Estimated by a model fitted to DFT

Crystal, Theory, Separation work [J/m²]
cubic VIr3(110)/cubic TmMg(100) junction, ML-predicted r2SCAN+rVV10, 4.91
rhombohedral RbIO3(11-20)/cubic BN(110) junction, ML-predicted r2SCAN+rVV10, 1.27